Machine-learning estimates, not calculations

4H-SiC, Cl_C–V_C complex in charge state +2
functional: ML-predicted HSE06
migration barrier: 4.13 eV

bixbyite In2O3, nearest-neighbour configuration of Ti occupying one In site and a single P atom replacing In
functional: ML-estimated HSE06
binding energy of the neutral pair: 0.37 eV

GaP (space group F-43m), +1 state of Na interstitial, zinc-blende
functional: ML-predicted r2SCAN
migration barrier: 1.02 eV

bcc W, Sr substituting W and migrating via a W vacancy
functional: surrogate r2SCAN
migration barrier: 2.25 eV

zinc-blende InP, Se occupying one P site with Cu occupying one In site as its nearest neighbour
functional: estimated HSE06
fixed-charge binding energy (q = 0): 0.61 eV

wurtzite AlN (space group P63mc), nearest-neighbor pair of a N interstitial and C substituting for Al
functional: estimated HSE06
remark: shallow levels aren't counted
ε(+1/0) referenced to the valence band edge: 1.73 eV

zinc-blende GaAs, nearest-neighbour pair of substitutional La on the Ga site and interstitial Li
functional: estimated HSE06
binding energy (positive if they attract) (Fermi level at the conduction band's bottom): 0.16 eV

polar orthorhombic HfO2, Te on O's site next to Zr on Hf's site
functional: ML-predicted HSE06
binding energy (positive if they attract) (Te_O(+4) + Zr_Hf(0) → Te_O–Zr_Hf(+4)): 0.19 eV

ZnO (space group P63mc), +2 state of mobile interstitial Si, wurtzite
functional: ML-predicted r2SCAN
migration enthalpy: 0.93 eV

In0.5Ga0.5As, with In and Ga in alternate (001) planes (the real alloy is mostly random), Na on Ga's site next to Zn on Ga's site
functional: surrogate HSE06
stabilization energy of the pair in Na_Ga(0) + Zn_Ga(-1) → Na_Ga–Zn_Ga(-1): 0.11 eV

α-Al2O3 (space group R-3c), sulfur on the oxygen site beside beryllium substituting for aluminum
functional: ML-estimated HSE06
fixed-charge binding energy (q = +3): 3.36 eV

hafnon, HfSiO4, mobile interstitial Cl carrying total charge +3
functional: ML-estimated HSE06
energy barrier for diffusion (excluding formation): 1.66 eV

rock-salt MgO, In on Mg's site next to Se on O's site
functional: surrogate HSE06
remark: shallow levels aren't counted
distance of the 0/-1 level below the conduction band: 0.23 eV

InGaZnO4, Mn interstitial [+1], ordered crystalline
functional: surrogate HSE06
rate-limiting migration barrier: 0.53 eV

rutile SnO2, Fe_Sn–V_Sn pair in the -3 charge state
functional: estimated r2SCAN
migration enthalpy: 2.73 eV

β-Ga2O3, nearest-neighbor pair of a Ga interstitial and Mo on the Ga site
functional: ML-HSE06
binding energy of the neutral pair: 0.76 eV